Estimated by a model fitted to DFT

hexagonal La2O3 in P-3m1, C on O's site next to interstitial O by ML-predicted HSE (remark: shallow levels aren't counted) → transition level (0/2+) above Ev 3.38 eV
BN in F-43m, P on B's site next to Si on N's site by ML-estimated HSE (remark: shallow levels aren't counted) → transition level (-/+) above Ev 4.95 eV
Hf1 O2 in Pca21, orthorhombic, W–W complex (WHf–WHf) by estimated HSE (remark: shallow levels aren't counted) → donor level (0/+) above Ev 3.56 eV
sapphire (Al2O3), Na–O complex (Na(Al)–O(i)) by estimated HSE (remark: shallow levels aren't counted) → transition level (4-/2-) above Ev 4.96 eV